Estimates, from a fitted model

# ML-estimated bulk modulus B [GPa]
Sc0.34Zr0.3F3.66: 18.1
Rb2SBr6: 15.7
Au0.06Pd0.94Te2: 64
Sr2Ni0.03Zn0.97TeO6: 143
Ge2.92Ni0.08N4: 190
V7F5: 115
CrIn: 82
CaNiO3: 135
TaGe: 185
PrTlS2: 42.9
CRhTi2: 198
Dy2PdNi0.94Cr0.06O5: 169
Mo1.5W0.5N: 340
TiIO: 34.8
K3LiH12W2O14: 21.6
RbMgF4: 38.3
S2P: 13.0
Hg0.91Be0.09Te: 43.9
Pmn2_1 Al0.1Fe0.9O2H: 142
S3O8: 9.3
Co3GeO: 174
Ag0.89Sb0.11: 88
Hg4OCl6: 26.2
KHgBrCl2: 19.6